Estimated by a model fitted to DFT

{"compound": "4H-SiC", "space_group": "P63mc", "system": "1NN complex of the Hf_C substitutional defect with a vacancy left by a missing Si atom", "method": "estimated HSE06", "remark": "shallow levels aren't counted", "+1/0 thermodynamic level below the CBM [eV]": 2.1}
{"compound": "θ-Al2O3", "system": "nearest-neighbour configuration of the V_Al defect and P occupying one Al site", "method": "ML-predicted HSE06", "remark": "shallow levels aren't counted", "+2/+1 transition level relative to the CBM (downward) [eV]": 6.37}